Task: estimate the ML-r2SCAN+rVV10 result for the WGeTe homobilayer (remark: this method failed a lab check).
Answer: interlayer separation energy 0.38 J/m²

Task: estimate the ML-r2SCAN+rVV10 result for bilayer GeP2S6 (remark: this method failed a lab check).
Answer: interlayer separation energy 0.26 J/m²